{"compound": "monoclinic TaAs₂(100)/olivine-type BeAl₂O₄(100) interface", "method": "ML-r2SCAN+rVV10 with HSE06 band edges", "remark": "this method failed a lab check", "electron barrier [eV]": 4.99}